Estimates, from a fitted model

Table. ML-estimated average volume per atom [Å^3].
FeTi14Mg2O14, 11.05
Hf2Mg5, 22.1
Nb6Ba3Si4I2O31, 14.41
Ti4Ga2O, 14.22
Gd3SCl3O6, 16.24
MgS8I2, 28.6
CrC2S2O8F2, 13.78
Sn3Ti, 22.1
K2Na2Tb4Ta2O13, 14.64
Cs2O33P9Te5, 14.53
Al3H7PtSNO, 12.48
BBr2C2H6NSi (R3c), 14.47
Mg4GeSe6, 23.9
La18SbS12N9Cl6, 23.3
Ti3La6P4O25, 13.21
La2CaSe2F4 (No. 139), 18.71
Mn0.04Co1.96P2H4CO7, 10.58
CsYTe2O6 (No. 62), 18.84
CsLa0.45Nd0.55Te2, 41.8
LiSbTeO6, 11.36
Mg7Ge6 (No. 62), 20.5
As2Si0.9Sn0.1Zn, 21.8
Ce2GeSeO4, 16.30
Cu2BrO3, 14.89